Surrogate-model predictions

Calculations on one Ni atom in an interstitial position and Te at a site normally held by Ge on neighbouring sites in diamond-cubic Ge (Fd-3m) with surrogate HSE06 yield a binding energy of the neutral pair of -0.01 eV.